Machine-learning estimates, not calculations

Q: What does ML-r2SCAN+rVV10 give for Cmcm ZrSi(001) on P-6m2 MoP(0001)?
A: The interface separation energy is 4.04 J m-2.

Q: What does ML-r2SCAN+rVV10 give for the FeSn (0001) [P6/mmm]/MgBe2N2 (0001) [P-3m1] interface (remark: this method failed a lab check: work of separation)?
A: The interface separation energy is 1.12 J m-2.

Task: estimate the ML-r2SCAN+rVV10 result for Sb(0001) on YVO4(100) (zircon structure) (remark: this method failed a lab check: a work of adhesion's change between two substrates).
Answer: work of interfacial separation per unit area 0.36 J m-2

Q: What does ML-r2SCAN+rVV10 give for the Co2Si (001) [Pnma]/SnS2 (0001) [P-3m1] interface (remark: this method failed a lab check: work of separation)?
A: The interface separation energy is 1.59 J m-2.

Q: What does ML-r2SCAN+rVV10 give for P6/mmm TiB2(0001) on R-3m Sr2NI(0001) (remark: this method failed a lab check: work of separation)?
A: The interface separation energy is 0.94 J m-2.

Task: estimate the ML-r2SCAN+rVV10 result for the Ta (111) [Im-3m]/Ir2P (110) [Fm-3m] interface.
Answer: interface separation energy 5.35 J m-2

Q: What does ML-r2SCAN+rVV10 give for the Ga (001) [Cmce]/NiSi2 (111) [Fm-3m] interface?
A: The interface separation energy is 1.53 J m-2.

Q: What does ML-r2SCAN+rVV10 give for the WC (10-11) [P-6m2]/Zr2Se (010) [Pnnm] interface?
A: The interface separation energy is 3.71 J m-2.

Q: What does ML-r2SCAN+rVV10 give for the NbRu (111) [P4/mmm]/MgAu (110) [Pm-3m] interface?
A: The interface separation energy is 3.06 J m-2.

Q: What does ML-r2SCAN+rVV10 give for the InP (100) [F-43m]/AgBr (100) [Fm-3m] interface?
A: The interface separation energy is 0.97 J m-2.

Q: What does ML-r2SCAN+rVV10 give for the V (100) [Im-3m]/AuSn4 (110) [Ccce] interface?
A: The interface separation energy is 3.13 J m-2.

Task: estimate the ML-r2SCAN+rVV10 result for the BaMoO4 (112) [I4_1/a]/LaNbO4 (010) [C2/c] interface.
Answer: interface separation energy 0.98 J m-2

Task: estimate the ML-r2SCAN+rVV10 result for the K2Se3 (010) [Cmc2_1]/BaSnF6 (01-12) [R-3] interface.
Answer: interface separation energy 0.53 J m-2

Task: estimate the ML-r2SCAN+rVV10 result for the ZnWO4 (010) [P2/c]/NdPdBi (110) [F-43m] interface.
Answer: interface separation energy 1.12 J m-2

Q: What does ML-r2SCAN+rVV10 give for the MnPd (110) [P4/mmm]/ZrB12 (111) [Fm-3m] interface?
A: The interface separation energy is 4.02 J m-2.

Q: What does ML-r2SCAN+rVV10 give for the MoN (10-10) [P6_3mc]/FeB (210) [Pnma] interface?
A: The interface separation energy is 3.26 J m-2.